Predictions of a model fitted to DFT for known or invented materials (not calculations):

Calculations on the InP₀.₃₇₅As₀.₆₂₅–Al₀.₃₁₂₅In₀.₆₈₇₅As heterointerface, coherently strained to (001)-oriented InP₀.₉₃₇₅Sb₀.₀₆₂₅ with ML-HSE06+SOC (remark: this method failed a lab check) yield an Ev(InAs₀.₆₂₅P₀.₃₇₅) - Ev(In₀.₆₈₇₅Al₀.₃₁₂₅As) of 0.1 eV.

Calculations on V3Zn5Co2Pt10 (space group P4/mmm) with ML-DFT (r2SCAN) yield a predicted band-gap energy of 0.0 eV.

With ML-r²SCAN+rVV10, we obtain for Au(111) on a Mg-ended KMgF₃(001) substrate (remark: this method failed a lab check) a work of separation (WoS) of 0.5 J m⁻².

Calculations on AlZn₂Fe₂Rh (space group P6₃mc) with ML-DFT (r2SCAN) yield a heat of formation of -0.2 eV/atom.

Calculations on Cs₂ReI₄Cl₂ (space group C2/m) with ML-r²SCAN+rVV10 yield a hole eff. mass of 1.6 mₑ.

Calculations on the Sc₅Sn₃/GaP(110) interface with ML-r²SCAN with HSE06 band edges (remark: this method failed a lab check) yield a barrier height ΦBn of 1.0 eV.

Calculations on GeSn₂ (space group R3̄m) with ML-hybrid DFT (HSE06) yield a predicted band-gap energy of 0.0 eV.

With ML-DFT (r2SCAN), we obtain for Ga2TeS2 (space group Cc) (remark: without LO-TO splitting) a top zone-centre optical mode of 372 cm-1.